# Properties predicted by machine learning for real and hypothetical materials (not simulated directly)

When IrBeGe$_{2}$ in Cmcm, no. 63 is calculated with ML-r²SCAN, the imaginary part of the interband dielectric function at 2 eV is 18.

We ran ML-r²SCAN on Co$_{2}$Sc$_{6}$Ge in Immm, no. 71 and found that its imaginary part of the interband dielectric function at 2 eV is 22.

We ran ML-r²SCAN on Cu$_{3}$Co$_{3}$AlYCa$_{4}$O$_{12}$ in P4mm, no. 99 and found that its imaginary part of the interband dielectric function at 2 eV is 1.5.

We ran ML-r²SCAN on Ru$_{6}$Pd$_{8}$Ti$_{3}$Ta$_{4}$ in P4/mmm, no. 123 and found that its imaginary part of the interband dielectric function at 2 eV is 33.

We ran ML-r²SCAN on Al$_{3}$PtEr in Cmmm, no. 65 and found that its imaginary part of the interband dielectric function at 2 eV is 15.

We ran ML-r²SCAN on Ir$_{4}$PrB$_{4}$ in P4$_{2}$/n, no. 86 and found that its imaginary part of the interband dielectric function at 2 eV is 19.

When SnCu$_{6}$ScMg$_{4}$La$_{4}$ in R$\bar{3}$m, no. 166 is calculated with ML-r²SCAN, the imaginary part of the interband dielectric function at 2 eV is 17.

We ran ML-r²SCAN on GaAu$_{2}$Sr in Amm2, no. 38 and found that its imaginary part of the interband dielectric function at 2 eV is 15.

We ran ML-r²SCAN on Fe$_{2}$Pt$_{2}$Ti in C2/m, no. 12 and found that its imaginary part of the interband dielectric function at 2 eV is 27.

We ran ML-r²SCAN on In$_{4}$Co$_{2}$Rh in I4/mmm, no. 139 and found that its imaginary part of the interband dielectric function at 2 eV is 17.

When Cu$_{5}$Zr$_{3}$Mg$_{5}$ in P$\bar{3}$m1, no. 164 is calculated with ML-r²SCAN, the imaginary part of the interband dielectric function at 2 eV is 18.

When Bi$_{2}$CuBa$_{8}$ in C2/m, no. 12 is calculated with ML-r²SCAN, the imaginary part of the interband dielectric function at 2 eV is 10.

We ran ML-r²SCAN on Mg2TiB4 in R-3m and found that its imaginary part of the interband dielectric function at 2 eV is 16.

We ran ML-r²SCAN on Au$_{9}$Mn$_{2}$Mg in P4/mmm, no. 123 and found that its imaginary part of the interband dielectric function at 2 eV is 9.

We ran ML-r²SCAN on Al$_{8}$Ga$_{3}$ in C2/m, no. 12 and found that its imaginary part of the interband dielectric function at 2 eV is 26.

When Ag$_{2}$LaPN in Cmcm, no. 63 is calculated with ML-r²SCAN, the imaginary part of the interband dielectric function at 2 eV is 6.1.

We ran ML-r²SCAN on Y6Ta3Nb7Zn4Ag2 in Cmmm and found that its imaginary part of the interband dielectric function at 2 eV is 21.

We ran ML-r²SCAN on AuFe$_{4}$Lu in F$\bar{4}$3m, no. 216 and found that its imaginary part of the interband dielectric function at 2 eV is 21.

When Hf$_{4}$La$_{4}$SbAs$_{2}$S$_{6}$ in I4/m, no. 87 is calculated with ML-r2SCAN+rVV10, the imaginary part of the interband dielectric function at 2 eV is 4.5.

We ran ML-r²SCAN on Pd$_{5}$La$_{2}$As$_{2}$ in P4/mmm, no. 123 and found that its imaginary part of the interband dielectric function at 2 eV is 18.

We ran ML-r²SCAN on ZnCu$_{4}$Ni$_{3}$ in P4/mmm, no. 123 and found that its imaginary part of the interband dielectric function at 2 eV is 18.

When ZnAuCa$_{2}$ in P2$_{1}$/m, no. 11 is calculated with ML-r²SCAN, the imaginary part of the interband dielectric function at 2 eV is 7.

When NiYSi in I4$_{1}$md, no. 109 is calculated with ML-r²SCAN, the imaginary part of the interband dielectric function at 2 eV is 12.

When Y9Hf2In24Ge in P3m1 is calculated with ML-r²SCAN, the imaginary part of the interband dielectric function at 2 eV is 26.

When InCo$_{2}$La$_{6}$ in Immm, no. 71 is calculated with ML-r²SCAN, the imaginary part of the interband dielectric function at 2 eV is 23.

When Zn$_{3}$CuO$_{3}$ in P3m1, no. 156 is calculated with ML-r²SCAN, the imaginary part of the interband dielectric function at 2 eV is 1.5.

We ran ML-r²SCAN on InPt$_{2}$Tb in P6$_{3}$/mmc, no. 194 and found that its imaginary part of the interband dielectric function at 2 eV is 12.

We ran ML-r²SCAN on Sr2Ca18Zn7Ag7Pt3 in Fmm2 and found that its imaginary part of the interband dielectric function at 2 eV is 7.

We ran ML-r²SCAN on In$_{2}$Li$_{6}$N in Fm$\bar{3}$m, no. 225 and found that its imaginary part of the interband dielectric function at 2 eV is 7.

When MgNbZnIn in Pmmm is calculated with ML-r²SCAN, the imaginary part of the interband dielectric function at 2 eV is 16.

We ran ML-r²SCAN on Ca2RuPt3Al4 in P-4m2 and found that its imaginary part of the interband dielectric function at 2 eV is 19.

We ran ML-r²SCAN on Ga$_{2}$Ir$_{3}$Mg$_{3}$B in P$\bar{6}$2m, no. 189 and found that its imaginary part of the interband dielectric function at 2 eV is 18.